Surrogate-model predictions

formula & symmetry & system & theory & association energy ((Se_Si-F_i) (q = +1) formed from Se_Si (q = 0) + F_i (q = +1), energy cost of separating the pair) [eV] \\
\hline
diamond cubic Si & Fd-3m & Se_Si-F_i associate & estimated HSE06 & 1.49 \\